Output of a DFT surrogate for real and hypothetical materials

MgVCl4 in #10 by ML-r2SCAN+U+rVV10 -> predicted min. direct gap 3.4 eV
Zn4Bi3As3O17 in #2 by ML-r2SCAN+U -> predicted min. direct gap 3.2 eV
RbLiCu2Cl4 in P1 by ML-r2SCAN+rVV10 -> predicted min. direct gap 2.6 eV
SrRb2LiF8 in #10 by ML-r2SCAN+U -> predicted min. direct gap 1.6 eV
Na15Li5Bi4Br24F8 in #12 by ML-r2SCAN -> predicted min. direct gap 3.6 eV
BaCaSnP6PdO20 in #12 by ML-r2SCAN -> predicted min. direct gap 2.0 eV
Cs2NaScF6 in #225 by ML-HSE06 -> predicted min. direct gap 9.3 eV
C12H8Ag2FeN8 in #15 by ML-r2SCAN+rVV10 -> predicted min. direct gap 2.0 eV
NiAu2GeO4 in #10 by ML-r2SCAN+U -> predicted min. direct gap 0.8 eV
ordered Ca3Sb1.5As0.5 in #156 by ML-HSE06+D3 -> predicted min. direct gap 1.6 eV
Fr2LiCrBiCl8 in #57 by ML-r2SCAN+U+rVV10 -> predicted min. direct gap 1.6 eV
AlB4P4N in Pmm2 by ML-HSE06 -> predicted min. direct gap 1.7 eV